Surrogate-model predictions

Within ML-HSE06, an extra Cu atom between lattice sites adjacent to O at an interstitial site in monoclinic HfO2 in P21/c is found to have a E_B (neutral) of 3.91 eV.